Crystal  Symmetry  Case  Method  Remark  Result
amorphous tin zinc germanium oxide (Zn/(Sn+Zn+Ge) = 0.29, Ge/(Sn+Zn+Ge) = 0.2)  -  -  ML-r2SCAN+rVV10  a learned potential made the glass  material density 5.9 g/cm^3
In₅SnSb₃Te  P1  point defect Seᵢ  an ML model of the study of a defect (r2SCAN+rVV10, against HSE06's band edges)  further charges may be stable  defect formation energy (DFE) with E_F at the center of the band gap, under defect-favoring growth conditions 1.9 eV
Tl (0001)/ZnWO₄ (010)  -  -  ML-r2SCAN+rVV10 with HSE06 band edges  -  electron barrier height 0.4 eV
Sr₂CaBi₂  Cmc2₁  point defect Li_Sr  ML-HSE06  further charges may be stable  acceptor ionization energy (0/-) 0.1 eV
PtSiS₃  R3̄  (0001) surface  ML-r2SCAN+rVV10  -  IP 6.1 eV
TlGa₄F₁₃  I4̄  -  ML-r2SCAN  -  formation energy -2.8 eV atom⁻¹
single-layer SnSe₂ contacted by Al (100)  -  -  ML-r2SCAN+rVV10  -  unrelaxed work of separation W_sep 5.9 J m-2
CuAu (101)/Nb₂O₅ (111)  -  -  ML-r2SCAN+rVV10 with HSE06 band edges  -  electron barrier height 0.7 eV
Mn₂SnS₄  Cmmm  (110) surface, from the bulk band edges  ML-HSE06  -  IP 5.6 eV
Y2Se2S  C2/m  Y and S on each other's sites, charge: 0  ML-r2SCAN  -  E_f (close antisite pair) 7.8 eV
MgH4C4O6  I222  -  ML-r2SCAN  -  electron effective mass m* 4 m_0
Ti (0001)/polar orthorhombic hafnia-type ZrO₂ (110)  -  -  ML-r2SCAN+rVV10 with HSE06 band edges  -  electron barrier height 1.1 eV